Within ML-r2SCAN meta-GGA, a neutral N vacancy in CaCo2N2 (P-3m1) (N-rich) is found to have a formation energy of 1.57 eV. A neutral Cu vacancy in Pd4Cu5Al (R-3m) (Cu-rich) was studied in ML-r2SCAN meta-GGA, where its formation energy equals 1.00 eV. Within ML-r2SCAN with HSE06 band edges, the In_{Ta} defect in monoclinic InTaO4 (P2/c) (at the chemical potential limit most favorable to the defect) (remark: further charges may be stable) is found to have an E_form (EF at midgap) of 1.57 eV. Within ML-r2SCAN with HSE06 band edges, the W_{Mg} defect in hexagonal Mg2Re3Se8 (P63mc) (at the chemical potential limit most favorable to the defect) (remark: further charges may be stable) is found to have an E_form (EF at midgap) of 2.23 eV. Sc2RhAu2 (I4/mmm) was studied in ML-r2SCAN meta-GGA, where its modulus of rigidity (G) equals 44.7 GPa. tetragonal AgAl3As2Se2 (001) (P-4m2) was studied in ML-RPBE, where its ΔE_H (RPBE) equals 1.63 eV. K3Tl3Bi2 (Cmcm) was studied in ML-r2SCAN+rVV10, where its E_f equals -0.32 eV atom⁻¹. Within ML-r2SCAN+rVV10, triclinic C18H20N4Se8 (P-1) is found to have an estimated E_gap of 1.50 eV. Within ML-HSE06 + spin-orbit coupling, the GaP/InP heterojunction, (001) orientation, at the in-plane lattice constant of GaAs (remark: this method failed a lab check) is found to have a conduction band offset Ec(InP) − Ec(GaP) of -0.19 eV. Within ML-r2SCAN meta-GGA, NaYZr2O6 (C2/c) is found to have a conduction-band effective mass of 1.15 m_0. Within ML-r2SCAN+rVV10 with HSE06 band edges, Pt3Sn(111)/LiYF4(101) (scheelite structure) is found to have an n-SBH of 4.72 eV. tetragonal Ta3Ru2 (P4/nmm) was studied in ML-r2SCAN meta-GGA, where its resistivity ρ at 300 K equals 33.4 μΩ-cm.